# Neural-network predictions (not first-principles results)

ML-HSE06 run on BaF6Pb (R-3m, rhombohedral), (01-15) slab, from the bulk band edges finished: ionization potential (IP) = 10.7 eV